- GaAs0.25Sb0.75/InAs0.4375P0.5625 on GaAs0.875Sb0.125(001): ML-HSE06 with spin–orbit coupling (remark: this method failed a lab check) valence band offset (GaAs₀.₂₅Sb₀.₇₅ relative to InAs₀.₄₃₇₅P₀.₅₆₂₅) 0.85 eV
- AlSb₀.₅₆₂₅P₀.₄₃₇₅/Ga₀.₆₂₅In₀.₃₇₅P heterojunction (substrate: AlAs₀.₅P₀.₅(110)): ML-HSE06 with spin–orbit coupling (remark: this method failed a lab check) valence band offset (AlP₀.₄₃₇₅Sb₀.₅₆₂₅ relative to In₀.₃₇₅Ga₀.₆₂₅P) 0.69 eV
- Al0.75Ga0.25As0.4375P0.5625/Zn0.875Mg0.125S0.5Se0.5 on Zn0.375Mg0.625S(110): ML-HSE06 with spin–orbit coupling (remark: this method failed a lab check) valence band offset (Al₀.₇₅Ga₀.₂₅As₀.₄₃₇₅P₀.₅₆₂₅ relative to Zn₀.₈₇₅Mg₀.₁₂₅S₀.₅Se₀.₅) 0.81 eV
- Ga₀.₆₂₅Al₀.₃₇₅P/Ga₀.₈₇₅Al₀.₁₂₅As heterojunction (substrate: In₀.₄₉Ga₀.₅₁As(110)): ML-HSE06 with spin–orbit coupling (remark: this method failed a lab check) valence band offset (Al₀.₃₇₅Ga₀.₆₂₅P relative to Al₀.₁₂₅Ga₀.₈₇₅As) -0.39 eV
- AlP₀.₆₈₇₅As₀.₃₁₂₅/GaP₀.₅₆₂₅As₀.₄₃₇₅ heterojunction (substrate: GaAs₀.₆₂₅P₀.₃₇₅(110)): ML-HSE06 with spin–orbit coupling (remark: this method failed a lab check) valence band offset (AlAs₀.₃₁₂₅P₀.₆₈₇₅ relative to GaAs₀.₄₃₇₅P₀.₅₆₂₅) -0.63 eV
- GaAs0.625P0.375/GaP on GaAs(110): ML-HSE06 with spin–orbit coupling (remark: this method failed a lab check) valence band offset (GaAs₀.₆₂₅P₀.₃₇₅ relative to GaP) 0.21 eV
- Al₀.₂₅In₀.₇₅As/CdSe₀.₅S₀.₅ heterojunction (substrate: AlAs₀.₉₃₇₅Sb₀.₀₆₂₅(001)): ML-HSE06 with spin–orbit coupling (remark: this method failed a lab check) valence band offset (In₀.₇₅Al₀.₂₅As relative to CdS₀.₅Se₀.₅) 1.03 eV
- Ge₀.₂₅Si₀.₇₅/Ge₀.₇₁₈₇₅Si₀.₂₈₁₂₅ heterojunction (substrate: Si₀.₂₅Ge₀.₇₅(001)): ML-HSE06 with spin–orbit coupling (remark: this method failed a lab check) valence band offset (Si₀.₇₅Ge₀.₂₅ relative to Si₀.₂₈₁₂₅Ge₀.₇₁₈₇₅) -0.25 eV
- In₀.₁₂₅Ga₀.₈₇₅As₀.₉₃₇₅P₀.₀₆₂₅/GaAs heterojunction (substrate: In₀.₂₅Ga₀.₇₅As(001)): ML-HSE06 with spin–orbit coupling (remark: this method failed a lab check) valence band offset (In₀.₁₂₅Ga₀.₈₇₅As₀.₉₃₇₅P₀.₀₆₂₅ relative to GaAs) -0.04 eV
- AlAs/Al₀.₉₃₇₅In₀.₀₆₂₅As heterojunction (substrate: In₀.₆₈₇₅Al₀.₃₁₂₅P(001)): ML-HSE06 with spin–orbit coupling (remark: this method failed a lab check) valence band offset (AlAs relative to In₀.₀₆₂₅Al₀.₉₃₇₅As) -0.03 eV
- Ga₀.₃₇₅Al₀.₆₂₅P/Ga₀.₁₈₇₅Al₀.₈₁₂₅P heterojunction (substrate: Ge(110)): ML-HSE06 with spin–orbit coupling (remark: this method failed a lab check) valence band offset (Al₀.₆₂₅Ga₀.₃₇₅P relative to Al₀.₈₁₂₅Ga₀.₁₈₇₅P) 0.11 eV
- AlAs0.75Sb0.25/In0.5625Al0.0625Ga0.375As on AlAs0.99Sb0.01(110): ML-HSE06 with spin–orbit coupling (remark: this method failed a lab check) valence band offset (AlAs₀.₇₅Sb₀.₂₅ relative to In₀.₅₆₂₅Al₀.₀₆₂₅Ga₀.₃₇₅As) -0.27 eV
- Al₀.₉₃₇₅Ga₀.₀₆₂₅As₀.₇₅P₀.₂₅/Al₀.₈₁₂₅In₀.₁₈₇₅P heterojunction (substrate: Ge(110)): ML-HSE06 with spin–orbit coupling (remark: this method failed a lab check) valence band offset (Al₀.₉₃₇₅Ga₀.₀₆₂₅As₀.₇₅P₀.₂₅ relative to In₀.₁₈₇₅Al₀.₈₁₂₅P) 0.26 eV
- Ge₀.₉₀₆₂₅Si₀.₀₉₃₇₅/ZnTe₀.₀₆₂₅Se₀.₉₃₇₅ heterojunction (substrate: Ge(110)): ML-HSE06 with spin–orbit coupling (remark: this method failed a lab check) valence band offset (Si₀.₀₉₃₇₅Ge₀.₉₀₆₂₅ relative to ZnSe₀.₉₃₇₅Te₀.₀₆₂₅) 1.37 eV
- Ga₀.₆₂₅In₀.₃₇₅P/Ge₀.₆₈₇₅Si₀.₃₁₂₅ heterojunction (substrate: In₀.₀₆₂₅Ga₀.₉₃₇₅As(001)): ML-HSE06 with spin–orbit coupling (remark: this method failed a lab check) valence band offset (In₀.₃₇₅Ga₀.₆₂₅P relative to Si₀.₃₁₂₅Ge₀.₆₈₇₅) -0.72 eV
- Ga₀.₁₈₇₅In₀.₈₁₂₅As/Ga₀.₆₈₇₅In₀.₃₁₂₅As heterojunction (substrate: InP(110)): ML-HSE06 with spin–orbit coupling (remark: this method failed a lab check) valence band offset (In₀.₈₁₂₅Ga₀.₁₈₇₅As relative to In₀.₃₁₂₅Ga₀.₆₈₇₅As) 0.06 eV
- MgTe₀.₁₈₇₅Se₀.₈₁₂₅/Ga₀.₁₈₇₅In₀.₈₁₂₅As heterojunction (substrate: GaSb(001)): ML-HSE06 with spin–orbit coupling (remark: this method failed a lab check) valence band offset (MgSe₀.₈₁₂₅Te₀.₁₈₇₅ relative to In₀.₈₁₂₅Ga₀.₁₈₇₅As) -1.31 eV
- Ge₀.₈₁₂₅Si₀.₁₈₇₅/Sn₀.₀₃₁₂₅Si₀.₉₆₈₇₅ heterojunction (substrate: MgS(110)): ML-HSE06 with spin–orbit coupling (remark: this method failed a lab check) valence band offset (Si₀.₁₈₇₅Ge₀.₈₁₂₅ relative to Si₀.₉₆₈₇₅Sn₀.₀₃₁₂₅) 0.46 eV
- Si0.09375Ge0.90625/In0.8125Al0.1875As0.0625P0.9375 on Si0.6875Ge0.3125(001): ML-HSE06 with spin–orbit coupling (remark: this method failed a lab check) valence band offset (Si₀.₀₉₃₇₅Ge₀.₉₀₆₂₅ relative to In₀.₈₁₂₅Al₀.₁₈₇₅As₀.₀₆₂₅P₀.₉₃₇₅) 0.86 eV
- Si0.5625Ge0.3125Sn0.125/Hg0.1875Cd0.8125S0.6875Se0.3125 on Si0.25Ge0.75(110): ML-HSE06 with spin–orbit coupling (remark: this method failed a lab check) valence band offset (Si₀.₅₆₂₅Ge₀.₃₁₂₅Sn₀.₁₂₅ relative to Hg₀.₁₈₇₅Cd₀.₈₁₂₅S₀.₆₈₇₅Se₀.₃₁₂₅) 1.15 eV
- ZnTe₀.₀₆₂₅S₀.₉₃₇₅/AlSb₀.₀₆₂₅P₀.₉₃₇₅ heterojunction (substrate: GaP(110)): ML-HSE06 with spin–orbit coupling (remark: this method failed a lab check) valence band offset (ZnS₀.₉₃₇₅Te₀.₀₆₂₅ relative to AlP₀.₉₃₇₅Sb₀.₀₆₂₅) -0.71 eV
- In₀.₇₅Ga₀.₂₅As₀.₂₅P₀.₇₅/AlSb₀.₃₇₅As₀.₆₂₅ heterojunction (substrate: AlP(001)): ML-HSE06 with spin–orbit coupling (remark: this method failed a lab check) valence band offset (In₀.₇₅Ga₀.₂₅As₀.₂₅P₀.₇₅ relative to AlAs₀.₆₂₅Sb₀.₃₇₅) -0.36 eV
- In₀.₀₆₂₅Al₀.₂₅Ga₀.₆₈₇₅N/Ga₀.₆₈₇₅Al₀.₃₁₂₅N heterojunction (substrate: AlN(0001)): ML-HSE06 with spin–orbit coupling (remark: this method failed a lab check) valence band offset (In₀.₀₆₂₅Al₀.₂₅Ga₀.₆₈₇₅N relative to Al₀.₃₁₂₅Ga₀.₆₈₇₅N) 0.19 eV
- InP/In₀.₅Al₀.₃₁₂₅Ga₀.₁₈₇₅P heterojunction (substrate: Al₀.₁₈₇₅Ga₀.₈₁₂₅As(001)): ML-HSE06 with spin–orbit coupling (remark: this method failed a lab check) valence band offset (InP relative to In₀.₅Al₀.₃₁₂₅Ga₀.₁₈₇₅P) 0.35 eV
- Al₀.₇₅Ga₀.₂₅P₀.₂₅Sb₀.₇₅/AlSb heterojunction (substrate: GaSb(110)): ML-HSE06 with spin–orbit coupling (remark: this method failed a lab check) valence band offset (Al₀.₇₅Ga₀.₂₅P₀.₂₅Sb₀.₇₅ relative to AlSb) -0.01 eV
- Al₀.₅₆₂₅Ga₀.₄₃₇₅As₀.₆₂₅P₀.₃₇₅/Al₀.₅₆₂₅Ga₀.₄₃₇₅As₀.₇₅P₀.₂₅ heterojunction (substrate: GaAs(110)): ML-HSE06 with spin–orbit coupling (remark: this method failed a lab check) valence band offset (Al₀.₅₆₂₅Ga₀.₄₃₇₅As₀.₆₂₅P₀.₃₇₅ relative to Al₀.₅₆₂₅Ga₀.₄₃₇₅As₀.₇₅P₀.₂₅) -0.04 eV
- In₀.₀₆₂₅Al₀.₁₈₇₅Ga₀.₇₅Sb/GaSb heterojunction (substrate: In₀.₃₁₂₅Ga₀.₆₈₇₅As(001)): ML-HSE06 with spin–orbit coupling (remark: this method failed a lab check) valence band offset (In₀.₀₆₂₅Al₀.₁₈₇₅Ga₀.₇₅Sb relative to GaSb) -0.05 eV
- In₀.₉₃₇₅Ga₀.₀₆₂₅As₀.₉₃₇₅P₀.₀₆₂₅/GaSb heterojunction (substrate: InP(001)): ML-HSE06 with spin–orbit coupling (remark: this method failed a lab check) valence band offset (In₀.₉₃₇₅Ga₀.₀₆₂₅As₀.₉₃₇₅P₀.₀₆₂₅ relative to GaSb) -0.74 eV
- In₀.₃₁₂₅Al₀.₅Ga₀.₁₈₇₅As/In₀.₃₁₂₅Ga₀.₆₈₇₅As₀.₁₈₇₅P₀.₈₁₂₅ heterojunction (substrate: In₀.₅Al₀.₅As₀.₃₁₂₅P₀.₆₈₇₅(110)): ML-HSE06 with spin–orbit coupling (remark: this method failed a lab check) valence band offset (In₀.₃₁₂₅Al₀.₅Ga₀.₁₈₇₅As relative to In₀.₃₁₂₅Ga₀.₆₈₇₅As₀.₁₈₇₅P₀.₈₁₂₅) 0.08 eV
- AlP₀.₅As₀.₅/In₀.₃₇₅Al₀.₃₁₂₅Ga₀.₃₁₂₅P heterojunction (substrate: InP(001)): ML-HSE06 with spin–orbit coupling (remark: this method failed a lab check) valence band offset (AlAs₀.₅P₀.₅ relative to In₀.₃₇₅Al₀.₃₁₂₅Ga₀.₃₁₂₅P) -0.09 eV
- Zn0.4375Cd0.5625Se/GaSb on InP(001): ML-HSE06 with spin–orbit coupling (remark: this method failed a lab check) valence band offset (Zn₀.₄₃₇₅Cd₀.₅₆₂₅Se relative to GaSb) -1.67 eV
- InAs0.125P0.875/InAs0.75P0.25 on AlAs0.25Sb0.75(001): ML-HSE06 with spin–orbit coupling (remark: this method failed a lab check) valence band offset (InAs₀.₁₂₅P₀.₈₇₅ relative to InAs₀.₇₅P₀.₂₅) -0.18 eV